Surrogate-model predictions

ML-r2SCAN+rVV10 run on Pm-3m Fe4N(100) on P63mc MgTe(11-20) (remark: this method failed a lab check: work of separation) finished: work of separation = 1.33 J/m²
ML-r2SCAN+rVV10 run on BaCu2Se2 (100) covered by Ag (110) (remark: this method failed a lab check: work of separation) finished: work of separation = 1.54 J/m²
ML-r2SCAN+rVV10 run on Co2FeGa (100) covered by Sr2Nb5O9 (001) finished: work of separation = 2.6 J/m²
ML-r2SCAN+rVV10 run on R-3m Ba3P2O8(0001) on F-43m YPtSb(100) finished: work of separation = 0.38 J/m²
ML-r2SCAN+rVV10 run on P63/mmc AgCoO2(10-10) on F-43m TiNiSn(110) finished: work of separation = 2.23 J/m²
ML-r2SCAN+rVV10 run on hexagonal CdS (0001)A covered by InSe (0001) (P63/mmc) finished: work of separation = 0.27 J/m²
ML-r2SCAN+rVV10 run on P4/nmm CuMnAs(001) on I4/mmm TiGa3(101) finished: work of separation = 3.09 J/m²
ML-r2SCAN+rVV10 run on SrNb4O6 (001) covered by Th (110) finished: work of separation = 1.93 J/m²
ML-r2SCAN+rVV10 run on Zr3Al3C5 (0001) covered by HfRu (110) finished: work of separation = 3.03 J/m²
ML-r2SCAN+rVV10 run on Pm-3m MgAu(110) on P63/mmc Cd(0001) finished: work of separation = 1.35 J/m²
ML-r2SCAN+rVV10 run on MnF2 (100) covered by CaF2 (111) finished: work of separation = 0.74 J/m²
ML-r2SCAN+rVV10 run on Si2N2O (100) covered by PbO (100) finished: work of separation = 0.72 J/m²